Output of a DFT surrogate for possibly hypothetical materials.

Task: estimate the ML-r2SCAN meta-GGA result for Pt3Nb in Pm-3m, #221.
Answer: bulk modulus K 270 GPa